Compound & Space group & Functional & T_lum (film thickness 10 nm) [%] \\
\hline
Ge₂MgNi₄Al & R-3m & ML-r2SCAN meta-GGA & 33.0 \\
CoLaGe₂ & R-3m & ML-r2SCAN meta-GGA & 31.0 \\
SnGa₃In₄Sr₂ & P-4m2 & ML-r2SCAN meta-GGA & 15.7 \\
W3Mo3Te8 & R-3 & ML-r2SCAN meta-GGA & 31.7 \\
AlIr₂LaSr & Imm2 & ML-r2SCAN meta-GGA & 32.2 \\
AgCo₂Ti₃ & P4/mmm & ML-r2SCAN meta-GGA & 26.7 \\
Pd₉SnInZr₄C₈ & Cm & ML-r2SCAN meta-GGA & 29.8 \\
Hf₂ZrAs₂P₂Pd₄ & Cmcm & ML-r2SCAN meta-GGA & 22.9 \\
Co₄U₃ZrLa & Pmm2 & ML-r2SCAN meta-GGA & 14.6 \\
Pd₇CaBa₂B₂ & R-3m & ML-r2SCAN meta-GGA & 30.0 \\
LaZn2Al & P63/mmc & ML-r2SCAN meta-GGA & 18.1 \\
SnIrMg₃ & C2/m & ML-r2SCAN meta-GGA & 25.5 \\
Mg6Ga2Ni3Pd2 & P-31m & ML-r2SCAN meta-GGA & 30.4 \\
Fe₅Cr₁₅HfB₅ & Imm2 & ML-r2SCAN meta-GGA & 13.6 \\
HfAlSe & P4/nmm & ML-r2SCAN meta-GGA & 40.1 \\
Be3ZnFe4P8 & P-6m2 & ML-r2SCAN meta-GGA & 26.6 \\